Predictions of a model fitted to DFT (not calculations):

ML-r2SCAN+rVV10 run on Rb2Ba4BiSbTe2 (Pnma, orthorhombic) finished: electron band mass = 0.37 m₀
ML-r2SCAN+rVV10 with HSE06 band edges run on HfO2(001) (P4_2/nmc) on a NaMgAs(001) (P4/nmm) substrate finished: valence band offset Ev(HfO2) − Ev(NaMgAs) = -4.99 eV
ML-r2SCAN+rVV10 run on monolayer PtS2 on Ti2CCl2 finished: ideal work of separation (unrelaxed) = 0.24 J m-2
ML-HSE06 run on Sr2Ca6SiGe3O16 (C2/m, monoclinic) finished: static dielectric constant κ = 18.6
ML-r2SCAN run on Ba3Co4Si4(015) surface (Immm, orthorhombic) finished: surface energy γ = 0.76 J m-2
ML-r2SCAN run on Ti3Au2C2Sb(10-17) surface (R3m, rhombohedral) finished: surface energy γ = 1.04 J m-2
ML-PBEsol run on titanium(III) oxide chloride (TiOCl) (P2_1/c, monoclinic), (100) surface plane finished: surface energy γ = 0.17 J m-2
ML-PBEsol run on Pd2Ni2Si (P42/mnm) finished: bulk modulus B0 = 213 GPa